compound  space group  system  theory  remark  ε(1+/0) − Ev [eV]
MgSiSb2  I-42d  Sb monovacancy  ML-HSE06  further charges may be stable  0.29
LaSe2  P21/c  Cl replacing Se  ML-r2SCAN+rVV10 with HSE06 band edges  further charges may be stable  0.65
CaZr2TeO8  Cmmm  Nb replacing Zr  ML-r2SCAN with HSE06 band edges  further charges may be stable  3.02
Sc3Nb2B3Te4O22  P21/c  Te vacancy  ML-HSE06  further charges may be stable  1.26